Machine-learning estimates, not calculations

| Compound | Method | Remark | Result |
|---|---|---|---|
| TiO2-terminated barium titanate (001) (cubic perovskite type)–lanthanum(111) interface | estimated r²SCAN+rVV10 | this method failed a lab check: a work of adhesion's change between two substrates | reversible work per unit area to separate the interface into two free surfaces 2.88 J/m^2 |
| pyrite-type palladium diantimonide (110)/cubic boron arsenide (110) interface | estimated r²SCAN+rVV10 | this method failed a lab check: work of separation | work per unit area to separate the interface into two free surfaces 1.54 J/m^2 |
| Mn5Si3-type pentatitanium trisilicide (0001)/orthorhombic silver thiophosphate (010) interface | estimated r²SCAN+rVV10 | this method failed a lab check: work of separation | work per unit area to separate the interface into two free surfaces 2.71 J/m^2 |
| orthorhombic Y₃Ge₅(001)/tantalum nitride (10-10) (P-6m2) interface | estimated r²SCAN+rVV10 | - | work per unit area to separate the interface into two free surfaces 1.42 J/m^2 |
| Nb-terminated Nb₂AlC(0001) (211 MAX type)–thallium(0001) interface | estimated r²SCAN+rVV10 | this method has passed no lab check, and failed one on pairs that react | reversible work per unit area to separate the interface into two free surfaces 2.4 J/m^2 |
| Im-3m W(110) on I4/mmm TiAl3(101) | estimated r²SCAN+rVV10 | - | work per unit area to separate the interface into two free surfaces 4.22 J/m^2 |
| Fd-3m LiGa(111) on Pm-3m YMg(110) | estimated r²SCAN+rVV10 | - | work per unit area to separate the interface into two free surfaces 1.37 J/m^2 |
| Fd-3m Ge(100) on P4/mmm K2PtCl4(111) | estimated r²SCAN+rVV10 | - | work per unit area to separate the interface into two free surfaces 0.41 J/m^2 |